These calculated values have been blurred a little, so none is exact.

For the lowest energy found relative to the nearest-neighbour configuration for defects 3.96 Å apart in charge state 0 for the Sr-vacancy pair (Sr_Zr–V_O) in baddeleyite (ZrO2), the approximate r2SCAN value is 0.8 eV.
Next is the W-vacancy pair (W_Hf–V_O) in monoclinic HfO2 (No. 14), where approximate r2SCAN puts the lowest energy found relative to the nearest-neighbour configuration for defects 4.28 Å apart in charge state +4 at -0.35 eV.
With the approximate r2SCAN functional, the lowest energy found relative to the nearest-neighbour configuration for defects 5.68 Å apart in charge state -1 for the B-Si pair (B_Ge–Si_Ge) in Ge works out to -0.24 eV.
The approximate r2SCAN functional places the lowest energy found relative to the nearest-neighbour configuration for defects 4.41 Å apart in charge state -2 for Al on Ge's site next to Al on Ge's site in rutile GeO2 (P42/mnm) at 0.08 eV.
